Machine-learning estimates for real and hypothetical materials (not simulated directly)

When Ca15Sc2Zn5Ru3 (Fmmm, #69) is calculated with ML-r²SCAN, the E_form is -0.10 eV atom⁻¹.